Surrogate-model predictions

Ru (10-11) deposited on ThCu<sub>2</sub>P<sub>2</sub> (10-11) was studied in ML-r2SCAN+rVV10 (remark: this method failed a lab check: work of separation), where its work of separation W<sub>sep</sub> equals 3.08 J m-2.
I-43d Cu15Si4(100) on Fm-3m SrTe(100) was studied in ML-r2SCAN+rVV10 (remark: this method failed a lab check: work of separation), where its work of separation W<sub>sep</sub> equals 1.01 J m-2.
Within ML-r2SCAN+rVV10, BaSnO<sub>3</sub> (100) deposited on HgCdTe<sub>2</sub> (001) [zincblende (100)] is found to have a work of separation W<sub>sep</sub> of 0.49 J m-2.
YPtSb (110) deposited on hexagonal MoTe<sub>2</sub> (0001) was studied in ML-r2SCAN+rVV10, where its work of separation W<sub>sep</sub> equals 0.62 J m-2.